Q: What does ML-HSE06 hybrid DFT give for the (100) face of LiErSiO<sub>4</sub> (Pnma) (from the bulk band edges) (remark: 4f levels left out)?
A: The ionization potential (IP) is 6.30 eV.

Q: What does ML-r2SCAN meta-GGA give for TbAl<sub>3</sub>N<sub>4</sub> (P-1)?
A: The rigidity modulus is 85 GPa.